- amorphous 44Ta2O5·40La2O3·9Ga2O3·7Sc2O3: ML-r²SCAN (remark: a learned potential made the glass) estimated band gap including tail states 4.01 eV
- amorphous Pb53Si11As36: ML-HSE06 (remark: a learned potential made the glass) estimated bandgap without tail states 1.61 eV
- amorphous Si88Mg12 oxynitride with 21% N: ML-HSE06 (remark: a learned potential made the glass) estimated band gap including tail states 4.79 eV
- amorphous Sb69La28Y3 oxynitride with 6% N: ML-HSE06 (remark: a learned potential made the glass) estimated band gap including tail states 3.51 eV
- amorphous Ge73Ti23Ta4 oxynitride with 27% N: ML-HSE06 (remark: a learned potential made the glass) estimated band gap including tail states 3.26 eV
- amorphous Ge13As47Te40: ML-r2SCAN+D3 (remark: a learned potential made the glass) estimated bandgap without tail states 1.09 eV
- amorphous Ge40Ti14Se46: ML-r2SCAN+D3 (remark: a learned potential made the glass) estimated bandgap without tail states 1.44 eV
- amorphous Si73Ti27 oxide: ML-r²SCAN (remark: a learned potential made the glass) estimated band gap including tail states 3.59 eV
- amorphous Al60As25La15 oxide: ML-HSE06 (remark: a learned potential made the glass) estimated band gap including tail states 5.13 eV
- amorphous 41.7SiO2·35.6MgO·16.6La2O3·6.1Ta2O5: ML-HSE06 (remark: a learned potential made the glass) estimated band gap including tail states 5.48 eV
- amorphous 45.9Sc2O3·36.1SiO2·11.5Y2O3·6.6Al2O3: ML-HSE06 (remark: a learned potential made the glass) estimated band gap including tail states 5.39 eV
- amorphous Al37Si34Ta29 oxide: ML-r²SCAN (remark: a learned potential made the glass) estimated band gap including tail states 3.77 eV
- amorphous Si51Sr30La15Ti4 oxynitride with 32% N: ML-r²SCAN (remark: a learned potential made the glass) estimated band gap including tail states 2.79 eV
- amorphous (SiO2)0.907(Y2O3)0.093: ML-r²SCAN (remark: a learned potential made the glass) estimated band gap including tail states 4.86 eV
- amorphous S90Mg10 oxide: ML-HSE06 (remark: a learned potential made the glass) estimated band gap including tail states 5.40 eV
- amorphous Ge40As23Te16S21: ML-HSE06 (remark: a learned potential made the glass) estimated bandgap without tail states 1.55 eV
- amorphous Si19Sb4Te63Se14: ML-HSE06 (remark: a learned potential made the glass) estimated bandgap without tail states 1.60 eV
- amorphous Mg0.58Si0.42O1.217N0.135: ML-r²SCAN (remark: a learned potential made the glass) estimated band gap including tail states 3.54 eV
- amorphous 50.6SiO2·37.1MgO·12.4Sc2O3: ML-r²SCAN (remark: a learned potential made the glass) estimated band gap including tail states 4.32 eV
- amorphous 69SiO2·13.2Al2O3·16.1TiO2·1.7La2O3: ML-HSE06 (remark: a learned potential made the glass) estimated band gap including tail states 4.59 eV
- amorphous Mg19Ge24Se57: ML-HSE06 (remark: a learned potential made the glass) estimated bandgap without tail states 2.58 eV
- amorphous 63MgO·30.8La2O3·6.2Ta2O5: ML-HSE06 (remark: a learned potential made the glass) estimated band gap including tail states 4.82 eV
- amorphous Al88Y6Ti3Mg3 oxide: ML-HSE06 (remark: a learned potential made the glass) estimated band gap including tail states 4.77 eV
- amorphous Si76Ti24 oxide: ML-HSE06 (remark: a learned potential made the glass) estimated band gap including tail states 5.01 eV